Estimates for ideal, clean interfaces

Within ML-predicted r²SCAN+rVV10, P42/mnm CoGa3(001) on P-4m2 InGaAs2(100) [zincblende (110)] (remark: this method failed a lab check: work of separation) is found to have an interface separation energy of 1.54 J m-2.
orthorhombic Zr₃AlN(001) on top of cubic Mo₃Ge(111) was studied in ML-predicted r²SCAN+rVV10, where its interface separation energy equals 4.02 J m-2.
Fd-3m TiW(100) [bcc (100)] on Fm-3m LaMg3(111) was studied in ML-predicted r²SCAN+rVV10, where its interface separation energy equals 2.43 J m-2.
Within ML-predicted r²SCAN+rVV10, cubic TiN(100) on top of CsCl-type HoHg(100) is found to have an interface separation energy of 2.11 J m-2.
Within ML-predicted r²SCAN+rVV10, Sn(100) on Ni2Si(101) (Co2Si structure) (remark: this method has passed no lab check, and failed one on pairs that react) is found to have a work of interfacial separation per unit area of 2.04 J m-2.
rhombohedral As(0001) on top of cubic BaF₂(111) was studied in ML-predicted r²SCAN+rVV10 (remark: this method failed a lab check: work of separation), where its interface separation energy equals 0.24 J m-2.
Within ML-predicted r²SCAN+rVV10, cubic Fe₃O₄(100) on top of bcc V(100) is found to have an interface separation energy of 4.44 J m-2.
cubic TiC(100) on top of tetragonal CdSnAs₂(100) was studied in ML-predicted r²SCAN+rVV10 (remark: this method failed a lab check: work of separation), where its interface separation energy equals 1 J m-2.
bcc Li(100) on top of fcc Rh(110) was studied in ML-predicted r²SCAN+rVV10, where its interface separation energy equals 3.24 J m-2.
I-43d Sc4C3(110) on Pm-3m Sr3BiN(110) was studied in ML-predicted r²SCAN+rVV10, where its interface separation energy equals 2.06 J m-2.
Ce(111) on a MgTiO₃(101̄4) substrate was studied in ML-predicted r²SCAN+rVV10 (remark: this method failed a lab check: a work of adhesion's change between two substrates), where its work of interfacial separation per unit area equals 1.74 J m-2.
Within ML-predicted r²SCAN+rVV10, α-Ta(110) on top of orthorhombic Ba₂ZnBi₂(011) (remark: this method failed a lab check: work of separation) is found to have an interface separation energy of 2.03 J m-2.
rhombohedral Bi₂Te₂S(0001) on top of cubic Mg₂Sn(111) was studied in ML-predicted r²SCAN+rVV10, where its interface separation energy equals 0.49 J m-2.
Within ML-predicted r²SCAN+rVV10, tetragonal Ba₄As₂O(001) on top of rhombohedral B(011̄2) is found to have an interface separation energy of 1.85 J m-2.
Within ML-predicted r²SCAN+rVV10, 413 MAX phase AlTi₄N₃(0001) on top of cubic HoTl(111) is found to have an interface separation energy of 3 J m-2.
Within ML-predicted r²SCAN+rVV10, P63/mmc Ti2AlC(0001) on P63mc BeO(10-10) (remark: this method failed a lab check: work of separation) is found to have an interface separation energy of 1.8 J m-2.
monoclinic Pb₂O₃(102̄) on top of tetragonal ZnF₂(101) was studied in ML-predicted r²SCAN+rVV10, where its interface separation energy equals 0.66 J m-2.
Within ML-predicted r²SCAN+rVV10, hexagonal WSe₂(0001) on top of tetragonal Cu₂HgSiTe₄(001) is found to have an interface separation energy of 0.28 J m-2.
Within ML-predicted r²SCAN+rVV10, tetragonal Ir₃Si(101) on top of D88 Ti₅Si₃(101̄1) is found to have an interface separation energy of 5.11 J m-2.
Within ML-predicted r²SCAN+rVV10, rutile RuO₂(110) on top of trigonal PtSe₂(0001) is found to have an interface separation energy of 0.64 J m-2.
Fd-3m MgCu2(100) on Fd-3m YNi2(100) was studied in ML-predicted r²SCAN+rVV10, where its interface separation energy equals 3.65 J m-2.
P21212 Pd7Se4(100) on P21/c TaON(100) was studied in ML-predicted r²SCAN+rVV10 (remark: this method failed a lab check: work of separation), where its interface separation energy equals 1.07 J m-2.
Within ML-predicted r²SCAN+rVV10, Pm-3m LaSn3(100) on P63/mcm Hf5Al3N(10-10) is found to have an interface separation energy of 2.29 J m-2.
Within ML-predicted r²SCAN+rVV10, Fm-3m TbTe(100) on R-3m CuRhO2(01-12) (remark: this method failed a lab check: work of separation) is found to have an interface separation energy of 2.1 J m-2.
cubic ScPt₃(110) on top of tetragonal Ti₅Te₄(110) was studied in ML-predicted r²SCAN+rVV10, where its interface separation energy equals 2.38 J m-2.
Within ML-predicted r²SCAN+rVV10, antiperovskite Ti₃AlC(100) on top of cubic PbSe(110) (remark: this method failed a lab check: work of separation) is found to have an interface separation energy of 1.67 J m-2.
Pm-3n Nb3Pt(110) on C2/c LiTa3O8(110) was studied in ML-predicted r²SCAN+rVV10 (remark: this method failed a lab check: work of separation), where its interface separation energy equals 2.76 J m-2.
bcc V(100) on top of hexagonal YGa₂(101̄1) was studied in ML-predicted r²SCAN+rVV10, where its interface separation energy equals 3.03 J m-2.
tetragonal AlInP₂(001) [zincblende (100)] on top of orthorhombic PdP₂O₆(010) was studied in ML-predicted r²SCAN+rVV10, where its interface separation energy equals 0.65 J m-2.
spinel Mg₂GeO₄(111) on top of monoclinic MnPS₃(001) was studied in ML-predicted r²SCAN+rVV10, where its interface separation energy equals 0.53 J m-2.
Within ML-predicted r²SCAN+rVV10, Pm-3m Na3OCl(100) on P-3m1 SnS2(0001) is found to have an interface separation energy of 0.48 J m-2.
hexagonal LaZn₅(101̄0) on top of hexagonal LaSeF(101̄2) was studied in ML-predicted r²SCAN+rVV10 (remark: this method failed a lab check: work of separation), where its interface separation energy equals 1.68 J m-2.